formula & theory & ΔΦ (Pt$_{2}$Si relative to AuSn) [eV] \\
\hline
I4/mmm Pt2Si(112) on P63/mmc AuSn(10-11), fit 2 & ML-r²SCAN+rVV10 & 0.8 \\